Compound & Functional & Electron injection barrier [eV] \\
\hline
Cu$_{3}$Au(111)/MgGa$_{2}$O$_{4}$(001) (spinel structure) & ML-r²SCAN+rVV10 with HSE06 band edges & 1.78 \\
Zn(0001)/Bi$_{2}$O$_{3}$(010) (bismite structure) & ML-r²SCAN+rVV10 with HSE06 band edges & 1.08 \\
Ce(001) on MgF2(100) (rutile structure) & ML-r²SCAN+rVV10 with HSE06 band edges & 1.78 \\
La(001) on CaO(001) (rock salt structure) & ML-r²SCAN+rVV10 with HSE06 band edges & 1.12 \\
TiAl(101)/NaTaO$_{3}$(120) (orthorhombic perovskite structure) & ML-r²SCAN+rVV10 with HSE06 band edges & -0.10 \\
Ba(110)/KCl(001) (rock salt structure) & ML-r²SCAN+rVV10 with HSE06 band edges & 0.77 \\
W(110) on PbO(001) (litharge structure) & ML-r²SCAN+rVV10 with HSE06 band edges & 0.64 \\
Zn(0001)/LiTaO$_{3}$(11$\bar{2}$0) (lithium niobate structure) & ML-r²SCAN+rVV10 with HSE06 band edges & 0.77 \\